Approximate values: calculated results with some random noise added.

According to approximate r2SCAN, the segregation energy E_seg from the In0.5Al0.5As interior for Bi_As at the In0.5Al0.5As/In0.5Ga0.5As(001) interface (0.72 x 10^14 cm^-2) equals about -0.2 eV.
With the approximate r2SCAN functional, the upper bound to the energy barrier for migration in three dimensions for Fe_i migration in ordered zinc-blende In0.5Ga0.5As (#115, 1+ charge state, unpaired electrons: 3) (remark: The search reached its limit of time before it had tried every likely hop, so a lower path is likelier than usual) works out to 0.46 eV.
The pair binding energy (positive if bound) for neutral pair from neutral constituents obtained with approximate HSE06 for a complex of a Mg-on-Si substitution and a Sc-on-Si substitution in 4H-SiC is about 0.07 eV.
The value we adopt for the approximate r2SCAN 3D migration energy barrier E_m of Ag_i migration in tetragonal SrTiO3 (#140, 1+ charge state) is about 0.89 eV.
If you need the pair binding energy (positive if bound) for neutral pair from neutral constituents for a complex of a S-on-N substitution and a Zr-on-Al substitution in wurtzite AlN (#186), approximate HSE06 gives about 1.02 eV.
The highest transition state energy for dopant hopping that approximate HSE06 assigns to the Si–vacancy pair moving on the Ge sublattice in diamond-cubic Ge (#227, 2- charge state, unpaired electrons: 2) (remark: The lowest form has the vacancy as far from the guest as the definition allows, so they may repel, and be kept together only by the definition; At the lowest form or the saddle a carrier is only weakly bound, and spreads over much of the supercell; If the spin changes on the way, to 0 unpaired electrons, the barrier in r2SCAN could be as low as 0.39 eV; If the spin changes on the way, to 0 unpaired electrons, the barrier in HSE06 could be as low as 0.41 eV) is 0.84 eV.
For the lowest energy found relative to the nearest-neighbour configuration for defects 3.89 Å apart in charge state +1 for a complex of a Ge-on-Si substitution and a P-on-Si substitution in β-Si3N4, the approximate r2SCAN value is 0.1 eV.
In the approximate r2SCAN+rVV10 with HSE06 band edges description of Pb2ZrTiO6 (110) [I4mm] [perovskite (100)] with an Al2O3 (100) [C2/m] overlayer, the valence band offset (Al2O3 relative to Pb2ZrTiO6) is -0.65 eV.
Our approximate r2SCAN (VASP, unrelaxed) estimate of the electron Schottky barrier shift Δφ_Bn for substitutional Se on Ge site 8 of plane 5, with 1 Ge and 3 Si nearest neighbors, in wide sample 3 of an amorphous Ti0.50(Si,Ge)0.50 contact to Si0.5Ge0.5 is -0.84 eV.
In approximate r2SCAN+rVV10 with HSE06 band edges, the conduction band offset (ZrNI relative to BiBrTe) associated with monolayer ZrNI stacked on monolayer BiBrTe is -0.04 eV.
The value we adopt for the approximate r2SCAN segregation energy relative to bulk silicon of the Si0.5Ge0.5/Si(111) interface containing H interstitials (1.95 x 10^14 cm^-2) (remark: the alloy is an ordered stand-in) is about 0.1 eV.
Approximate r2SCAN puts the segregation energy relative to bulk germanium for Si0.5Ge0.5 on Ge(001) with a substitutional In impurity (Ge or Si site) at the interface (0.78 x 10^14 cm^-2) (remark: the alloy is an ordered stand-in) at about 0.02 eV.
Within approximate HSE06, the pair binding energy (positive if bound) for neutral pair from neutral constituents for a complex of a Ga-on-Zn substitution and a Si-on-Zn substitution in wurtzite ZnO comes to -1.17 eV.
The short answer is that the approximate HSE06 pair binding energy (positive if bound) for Fermi energy at mid-gap for In on Si's site next to Sb on Si's site in diamond cubic Si (Fd-3m) is 0.29 eV.
With the approximate HSE06 functional, the pair binding energy (positive if bound) for neutral pair from neutral constituents for Si on Sc's site next to Zr on Sc's site in cubic Sc2O3 (Ia-3) works out to 0.2 eV.
The approximate HSE06 number for the partition energy in In0.5Ga0.5P relative to GaAs of Be incorporated on Ga or In sites at the In0.5Ga0.5P/GaAs(001) heterojunction interface (1.56 x 10^14 cm^-2) is about 0.32 eV.
For a complex of a Mg-on-Zn substitution and a N-on-O substitution in wurtzite ZnO, the acceptor ionization energy (-1/0) expected from approximate HSE06 is 1.40 eV.
